# Neural-network predictions for possibly hypothetical materials (not first-principles results)

ML-r²SCAN run on La2Ga4InAl3 [P-4m2, #115] finished: interband part of Im ε(ω) at a photon energy of 1.5 eV = 34.4
ML-r²SCAN+rVV10 run on Fr2AgInF6 [Fm-3m, #225] finished: cohesive energy = 3.94 eV per atom
ML-r²SCAN run on Y3Pd3Sn [P63/m] finished: light transmittance τ_v of a 10 nm layer = 30.7 %
ML-r²SCAN run on BaMgAgLa [R3m, #160] finished: real part ε_1 of the complex permittivity for 633 nm light = -7.8
ML-r²SCAN + SOC run on CaAgP [P63/mmc] finished: spin-splitting parameter α of the conduction band = 0.0000 eV Å
ML-r²SCAN + SOC run on Lu3Al2B3O12 [Ia-3d] finished: conduction-band spin splitting = 0.0 meV
ML-r²SCAN+U run on Ba2Re6O13 [C2/m, #12] finished: highest lattice vibrational frequency = 821 1/cm
ML-r²SCAN run on Ti5Ga [R-3m, #166] finished: total magnetic moment per atom = 0.000 μB/atom
ML-r²SCAN run on Ca2NdGaO5 [P21, #4] finished: energy-harvesting figure of merit FOM_max = 2.98 GPa
ML-r²SCAN+U shifted to the HSE06 gap run on NaMn2ScO6 [R3, #146] finished: absorption coefficient at 589 nm from direct transitions = 0.0 per μm
ML-r²SCAN run on Sr4MgCo5 [P4/mmm, #123], neutral vacancy on the magnesium sublattice, μ_Mg at the Mg-rich limit finished: change in total magnetic moment = 0.44 Bohr magnetons
ML-r²SCAN run on Sn2Pd3Ga2 [C2/m, #12] finished: ρ_0λ product = 15.0 ×10⁻¹⁶ Ω m²
ML-r²SCAN run on SrMg5Ge4 [P-3m1, #164] finished: C12 = 38 GPa
ML-HSE06 + SOC run on Hg0.5Zn0.5S0.0625Se0.4375Te0.5/MgS0.5Te0.5 heterojunction (substrate: InP(001)) finished: predicted bandgap of MgS0.5Te0.5 = 2.68 eV
ML-r²SCAN+rVV10 and r²SCAN run on Cd3Bi2Te2S4 [Pca21] finished: electron polaron binding energy = 20 meV
ML-r²SCAN run on Al4In3Ga6Cu [Pm] (remark: probably metallic, and in good metals electrons carry most of the heat) finished: κ_L,min = 0.559 W m-1 K-1